Values estimated by a neural network for real and hypothetical materials (not first-principles results)

We ran ML-r²SCAN on triclinic F3 Ge1 Li1 (P1̄, no. 2) and found that its transverse wave speed c_T is 1.88 km/s.
When monoclinic Ca3 Ge4 Mn3 O6 S12 Si2 (P2₁/c, no. 14) is calculated with ML-r2SCAN+U, the transverse wave speed c_T is 2.80 km/s.
We ran ML-r²SCAN on CaYSn (P4/nmm) and found that its transverse wave speed c_T is 2.64 km/s.
When trigonal BaAg₂ZnGa intermetallic (P321, no. 150) is calculated with ML-r²SCAN, the transverse wave speed c_T is 1.40 km/s.
We ran ML-r2SCAN+rVV10 on trigonal In4 La3 Ru2 Sb5 Sn6 (P3̄m1, no. 164) and found that its transverse wave speed c_T is 1.95 km/s.
When cubic gadolinium gallium oxide Gd₃Ga₅O₁₂ (I4̄3m, no. 217) is calculated with ML-r²SCAN, the transverse wave speed c_T is 3.29 km/s.
We ran ML-r²SCAN on La2Mg17Ta2SiIr (P42/n) and found that its transverse wave speed c_T is 2.71 km/s.
We ran ML-r²SCAN on rhombohedral Ag₃Mg intermetallic (R3̄m, no. 166) and found that its transverse wave speed c_T is 1.81 km/s.
When tetragonal YFeRh₄Zn₂ intermetallic (P4/mmm, no. 123) is calculated with ML-r²SCAN, the transverse wave speed c_T is 2.66 km/s.
When orthorhombic cesium silver phosphide Cs₂AgP (Cmcm, no. 63) is calculated with ML-r2SCAN+rVV10, the transverse wave speed c_T is 1.36 km/s.
When orthorhombic Au₅Al₃ intermetallic (Cmmm, no. 65) is calculated with ML-r²SCAN, the transverse wave speed c_T is 1.39 km/s.
We ran ML-r2SCAN+rVV10 on orthorhombic S2 Te1 Y2 (Immm, no. 71) and found that its transverse wave speed c_T is 2.50 km/s.
We ran ML-r2SCAN+rVV10 on orthorhombic strontium tin selenide Sr₃SnSe₄ (Pmn2₁, no. 31) and found that its transverse wave speed c_T is 2.19 km/s.
We ran ML-r²SCAN on tetragonal Sc₅ZrNi₄ intermetallic (P4/mmm, no. 123) and found that its transverse wave speed c_T is 2.91 km/s.
We ran ML-r²SCAN on C26H34N4 (P-1) and found that its transverse wave speed c_T is 2.04 km/s.
We ran ML-r²SCAN on PdCuAu (P4/nmm) and found that its transverse wave speed c_T is 1.66 km/s.
When BaSc2Sb2 (Fmm2) is calculated with ML-r2SCAN+rVV10, the transverse wave speed c_T is 2.19 km/s.
We ran ML-r2SCAN+rVV10 on monoclinic barium silver telluride Ba₂Ag₂Te₃ (C2/m, no. 12) and found that its transverse wave speed c_T is 1.61 km/s.
When hexagonal Co2 Ir2 Nb3 Ni5 Y2 (P6₃/mmc, no. 194) is calculated with ML-r²SCAN, the transverse wave speed c_T is 2.80 km/s.
When orthorhombic O6 Rb2 Se1 W1 (Pnma, no. 62) is calculated with ML-r²SCAN, the transverse wave speed c_T is 1.84 km/s.
We ran ML-r²SCAN on cubic Fe₃₁Cu intermetallic (Fm3̄m, no. 225) and found that its transverse wave speed c_T is 2.75 km/s.
We ran ML-r²SCAN on trigonal Ag1 Au1 In1 Pt7 V21 (P3̄m1, no. 164) and found that its transverse wave speed c_T is 2.97 km/s.
When monoclinic Pd1 Se2 Te1 Y4 (P2/m, no. 10) is calculated with ML-r2SCAN+rVV10, the transverse wave speed c_T is 2.40 km/s.
When cubic La₄Be₁₆Ni₃Ag intermetallic (F4̄3m, no. 216) is calculated with ML-r²SCAN, the transverse wave speed c_T is 3.11 km/s.